Surrogate-model predictions

With ML-estimated r2SCAN+rVV10, we obtain for Immm LiC(011) on I-42m Zr3GeO8(001) a work per unit area to separate the interface into two free surfaces of 1 J m⁻².
With ML-estimated r2SCAN+rVV10, we obtain for a film of Zr3Te(100) [I-4] on Cu3TaSe4(100) [P-43m] (remark: this method failed a lab check: work of separation) a work per unit area to separate the interface into two free surfaces of 1.7 J m⁻².
Calculations on a film of Hf5Ge3(10-10) [P63/mcm] on Ba3SnO(110) [Pm-3m] with ML-estimated r2SCAN+rVV10 yield a work per unit area to separate the interface into two free surfaces of 1.5 J m⁻².
Calculations on a film of BaSnO3(100) [Pm-3m] on AgIn5Se8(001) [P-42m] with ML-estimated r2SCAN+rVV10 yield a work per unit area to separate the interface into two free surfaces of 0.7 J m⁻².